{"compound": "UFeKO6", "space_group": "R-3", "method": "ML-DFT (r2SCAN)", "average electron effective mass [m₀]": 8.8}
{"compound": "CuPbRb2F6", "space_group": "Fm-3m", "method": "ML-DFT (r2SCAN)", "average electron effective mass [m₀]": 2.53}
{"compound": "SnZn2BeS4", "space_group": "P3_121", "method": "ML-DFT (r2SCAN)", "average electron effective mass [m₀]": 0.70}
{"compound": "AuAgCuMnRb4F13", "space_group": "P-1", "method": "ML-r²SCAN+U", "average electron effective mass [m₀]": 3.7}
{"compound": "Si2O3Cl2", "space_group": "I2_13", "method": "ML-DFT (r2SCAN)", "average electron effective mass [m₀]": 0.56}
{"compound": "Mo4Bi10Nb4O39", "space_group": "Cc", "method": "ML-r²SCAN+rVV10", "average electron effective mass [m₀]": 3.8}
{"compound": "BeKCl3", "space_group": "P-1", "method": "ML-r²SCAN+rVV10", "average electron effective mass [m₀]": 0.45}
{"compound": "Ge11Se20F4", "space_group": "P-4", "method": "ML-r²SCAN+rVV10", "average electron effective mass [m₀]": 0.51}
{"compound": "Ca3TeSe2", "space_group": "P-3m1", "method": "ML-r²SCAN+rVV10", "average electron effective mass [m₀]": 0.39}
{"compound": "Ag2CuAsO4", "space_group": "P1", "method": "ML-DFT (r2SCAN)", "average electron effective mass [m₀]": 0.63}
{"compound": "NaPrMo2O8", "space_group": "I-4", "method": "ML-DFT (r2SCAN)", "average electron effective mass [m₀]": 2.29}
{"compound": "IrBr2F", "space_group": "Immm", "method": "ML-r²SCAN+U+rVV10", "average electron effective mass [m₀]": 0.87}
{"compound": "BaMgTe2", "space_group": "R3m", "method": "ML-r²SCAN+rVV10", "average electron effective mass [m₀]": 0.44}
{"compound": "WAgLi2S4", "space_group": "P-1", "method": "ML-DFT (r2SCAN)", "average electron effective mass [m₀]": 1.92}
{"compound": "Ca6GeBi2S10", "space_group": "Cm", "method": "ML-r²SCAN+rVV10", "average electron effective mass [m₀]": 0.38}
{"compound": "ReV7Ca12O32", "space_group": "P1", "method": "ML-r²SCAN+U", "average electron effective mass [m₀]": 21.8}
{"compound": "In7P6S24", "space_group": "P-1", "method": "ML-r²SCAN+U", "average electron effective mass [m₀]": 1.00}
{"compound": "C12H16N2OSe", "space_group": "Fmm2", "method": "ML-r²SCAN+rVV10", "average electron effective mass [m₀]": 4.2}
{"compound": "B7H10Se2", "space_group": "Fdd2", "method": "ML-r²SCAN+rVV10", "average electron effective mass [m₀]": 2.47}
{"compound": "Ge2C3H6Cl4", "space_group": "P-1", "method": "ML-r²SCAN+rVV10", "average electron effective mass [m₀]": 1.25}
{"compound": "Sr3LiNH4", "space_group": "I4/mcm", "method": "ML-DFT (r2SCAN)", "average electron effective mass [m₀]": 0.69}
{"compound": "CsCrNiBr6", "space_group": "P312", "method": "ML-r²SCAN+U+rVV10", "average electron effective mass [m₀]": 13.0}
{"compound": "(H3O)2CsAlF6", "space_group": "Pa-3", "method": "ML-DFT (r2SCAN)", "average electron effective mass [m₀]": 0.51}
{"compound": "Ra3As2P4O16", "space_group": "C2/c", "method": "ML-DFT (r2SCAN)", "average electron effective mass [m₀]": 5.0}
{"compound": "SnCa3I2", "space_group": "Fddd", "method": "ML-r²SCAN+rVV10", "average electron effective mass [m₀]": 0.42}
{"compound": "Ba4As2O", "space_group": "I4mm", "method": "ML-r²SCAN+rVV10", "average electron effective mass [m₀]": 0.31}
{"compound": "GeMo2WO7", "space_group": "P-43n", "method": "ML-r²SCAN+U", "average electron effective mass [m₀]": 2.9}
{"compound": "CaLiAgCl4", "space_group": "Imma", "method": "ML-r²SCAN+rVV10", "average electron effective mass [m₀]": 0.47}
{"compound": "Ta2PbO6", "space_group": "C2/c", "method": "ML-DFT (r2SCAN)", "average electron effective mass [m₀]": 2.10}
{"compound": "LiBiF4", "space_group": "P213", "method": "ML-DFT (r2SCAN)", "average electron effective mass [m₀]": 3.4}
{"compound": "ZrBa2Sb4S10", "space_group": "P4_2/mbc", "method": "ML-r²SCAN+rVV10", "average electron effective mass [m₀]": 0.54}
{"compound": "Tl2GeAs2Se6", "space_group": "P-3", "method": "ML-HSE06 with spin-orbit coupling where it matters", "average electron effective mass [m₀]": 0.35}